Approximate values from a learned model

When the (011) surface of La6ReRh2O14 [Pm] is calculated with ML-DFT-r2SCAN, the valence band maximum below the vacuum level is 3.5 eV. We ran ML-DFT-r2SCAN on a (1 0 0)-oriented surface of Au2Pd2O7 [C2/m, no. 12] and found that its valence band maximum below the vacuum level is 7.1 eV. We ran ML-r2SCAN+rVV10 on a (0 1 0)-oriented surface of Bi18Ni8Mg4O39 [Amm2, no. 38] and found that its valence band maximum below the vacuum level is 4.6 eV. When a (0 0 1)-oriented surface of KPO2(SO4)·H2O [P21/c, no. 14] is calculated with ML-DFT-r2SCAN, the valence band maximum below the vacuum level is 7.6 eV.